Estimated by a model fitted to DFT

P4/nmm LaOF(100) on F-43m TiPtGe(100) by surrogate r²SCAN+rVV10 -> work per unit area to separate the interface into two free surfaces 1.32 J/m2
cubic RuAl(110) covered by hexagonal HfB2(10-11) by surrogate r²SCAN+rVV10 -> work per unit area to separate the interface into two free surfaces 4.65 J/m2
cubic PbSe(100) covered by tetragonal CoPt(001) by surrogate r²SCAN+rVV10 (remark: this method failed a lab check: work of separation) -> work per unit area to separate the interface into two free surfaces 2.03 J/m2
RuAl(110)/MoN-terminated MoN(11−20) by surrogate r²SCAN+rVV10 (remark: this method has passed no lab check, and failed one on pairs that react) -> reversible work per unit area to separate the interface into two free surfaces 3.85 J/m2
cubic HoTe(100) covered by body-centered cubic Mo(110) by surrogate r²SCAN+rVV10 -> work per unit area to separate the interface into two free surfaces 2.32 J/m2
Cmcm NiB(110) on Fm-3m NbC(100) by surrogate r²SCAN+rVV10 -> work per unit area to separate the interface into two free surfaces 2.43 J/m2
P-62m TaN(10-10) on P2/c ScNbO4(010) by surrogate r²SCAN+rVV10 (remark: this method failed a lab check: work of separation) -> work per unit area to separate the interface into two free surfaces 2.73 J/m2
W5Si3-type V5Si3(101) covered by cubic TbHg(111) by surrogate r²SCAN+rVV10 -> work per unit area to separate the interface into two free surfaces 3.15 J/m2
tetragonal WB(001) covered by cubic TmMg(100) by surrogate r²SCAN+rVV10 -> work per unit area to separate the interface into two free surfaces 3.58 J/m2
monoclinic Sc2Si2O7(010) covered by tetragonal CuInSe2(101) by surrogate r²SCAN+rVV10 -> work per unit area to separate the interface into two free surfaces 0.59 J/m2
Pmmn TaNi3(100) on C2/m AlWO4(20-1) by surrogate r²SCAN+rVV10 (remark: this method failed a lab check: work of separation) -> work per unit area to separate the interface into two free surfaces 1.42 J/m2
orthorhombic FeP2(101) covered by fcc Cu(100) by surrogate r²SCAN+rVV10 (remark: this method failed a lab check: work of separation) -> work per unit area to separate the interface into two free surfaces 3.02 J/m2
cubic MgPd(100) covered by orthorhombic PdSi(101) by surrogate r²SCAN+rVV10 -> work per unit area to separate the interface into two free surfaces 3.03 J/m2
cubic SrTe(100) covered by cubic SiC2N4(100) by surrogate r²SCAN+rVV10 -> work per unit area to separate the interface into two free surfaces 0.77 J/m2
cubic RuAl(100) covered by hexagonal Y5Ge3(10-10) by surrogate r²SCAN+rVV10 -> work per unit area to separate the interface into two free surfaces 4.34 J/m2
orthorhombic Nb5B6(010) covered by hexagonal Co(10-11) by surrogate r²SCAN+rVV10 -> work per unit area to separate the interface into two free surfaces 4.59 J/m2
Pt(001)/YAlO3(001) by surrogate r²SCAN+rVV10 (remark: this method failed a lab check: a work of adhesion's change between two substrates) -> reversible work per unit area to separate the interface into two free surfaces 1.64 J/m2
cuprite Cu2O(110) covered by 3C-Ag(100) by surrogate r²SCAN+rVV10 (remark: this method failed a lab check: work of separation) -> work per unit area to separate the interface into two free surfaces 1.8 J/m2
Pbcn FeAl3Si2(100) on Fm-3m ErAs(100) by surrogate r²SCAN+rVV10 -> work per unit area to separate the interface into two free surfaces 1.3 J/m2
rhombohedral MnTiO3(10-14) covered by antifluorite Na2Te(110) by surrogate r²SCAN+rVV10 -> work per unit area to separate the interface into two free surfaces 0.93 J/m2
Ce(001)/AlN(10−10) by surrogate r²SCAN+rVV10 (remark: this method failed its lab check) -> reversible work per unit area to separate the interface into two free surfaces 2.24 J/m2
trigonal HfSe2(0001) covered by rhombohedral SrCN2(11-20) by surrogate r²SCAN+rVV10 -> work per unit area to separate the interface into two free surfaces 0.39 J/m2
trigonal CaMg2N2(10-11) covered by orthorhombic Bi2TeO6(110) by surrogate r²SCAN+rVV10 -> work per unit area to separate the interface into two free surfaces 1.43 J/m2
cubic Ca(100) covered by cubic HfB12(100) by surrogate r²SCAN+rVV10 -> work per unit area to separate the interface into two free surfaces 2.64 J/m2
cubic GaP(110) covered by tetragonal Cu2ZnGeSe4(001) by surrogate r²SCAN+rVV10 -> work per unit area to separate the interface into two free surfaces 0.58 J/m2
hexagonal WN(10-12) covered by AlB2-type ThNi2(0001) by surrogate r²SCAN+rVV10 -> work per unit area to separate the interface into two free surfaces 4.78 J/m2
P63/mmc Ho(0001) on P63mc Ru7B3(0001) by surrogate r²SCAN+rVV10 -> work per unit area to separate the interface into two free surfaces 4.68 J/m2
cubic BaZrO3(100) covered by orthorhombic Sr3Sn2O7(100) by surrogate r²SCAN+rVV10 -> work per unit area to separate the interface into two free surfaces 2.66 J/m2
cubic LaS(100) covered by pyrite-type PdSb2(100) by surrogate r²SCAN+rVV10 -> work per unit area to separate the interface into two free surfaces 1.41 J/m2
CsCl-type HoRh(111) covered by hexagonal Re(0001) by surrogate r²SCAN+rVV10 -> work per unit area to separate the interface into two free surfaces 3.9 J/m2
cubic SrTiO3(110) covered by cubic LuNiSb(110) by surrogate r²SCAN+rVV10 -> work per unit area to separate the interface into two free surfaces 1.73 J/m2
cubic RbAu(110) covered by face-centered cubic Pd(110) by surrogate r²SCAN+rVV10 (remark: this method failed a lab check: work of separation) -> work per unit area to separate the interface into two free surfaces 1.8 J/m2